Surrogate-model predictions

| crystal | method | remark | result |
|---|---|---|---|
| rock salt-structured BaO(001)–Hf(0001) interface | ML-estimated r²SCAN+rVV10 | this method failed a lab check: a work of adhesion's change between two substrates | reversible work per unit area to separate the interface into two free surfaces 1.46 J/m^2 |
| Nb$_3$Te(100) deposited on rhombohedral LaAlO$_3$(01$\bar{1}$2) | ML-estimated r²SCAN+rVV10 | this method failed a lab check: work of separation | work per unit area to separate the interface into two free surfaces 2.28 J/m^2 |